Estimates for ideal, clean interfaces

Calculations on MoC(10-10) [P-6m2]/Ta₃Al₂C(110) [P4₁32] with ML-r²SCAN+rVV10 yield a separation work of 4.4 J/m2.

Calculations on V₃B₂(100) [P4/mbm]/W(110) [Im-3m] with ML-r²SCAN+rVV10 yield a separation work of 5.9 J/m2.

Calculations on V₃B₄(001) [Immm]/NbAs(103) [I4₁md] with ML-r²SCAN+rVV10 yield a separation work of 3.6 J/m2.

Calculations on RuAl(110) on MoN-terminated MoN(11−20) with ML-r²SCAN+rVV10 (remark: this method has passed no lab check, and failed one on pairs that react) yield an ideal work of separation (W_sep) of 3.8 J/m2.

Calculations on Fd-3m ZrW2(110) on Cmcm TiSi2(021) with ML-r²SCAN+rVV10 yield a separation work of 4.6 J/m2.

With ML-r²SCAN+rVV10, we obtain for Nb₃Si₂(100) [P4/mbm]/TaC(100) [Fm-3m] a separation work of 3 J/m2.

With ML-r²SCAN+rVV10, we obtain for SiO₂(100) [P4₁2₁2]/BeTe(110) [F-43m] a separation work of 1.8 J/m2.

With ML-r²SCAN+rVV10, we obtain for CdSe(111)A [F-43m]/La₂O₂Te(102) [I4/mmm] a separation work of 0.7 J/m2.